{"formula": "Ta with Ti in solid solution (450 K)", "xc": "ML-r2SCAN meta-GGA", "free energy of segregation to grain boundaries [eV]": -0.41}
{"formula": "SrMoO4 (strontium molybdenum oxide)", "sg": "P21/c", "case": "interstitial H, growth conditions most conducive to defect formation", "xc": "ML-r²SCAN with HSE06 band edges", "remark": "further charges may be stable", "formation energy with Fermi level in mid gap [eV]": 0.37}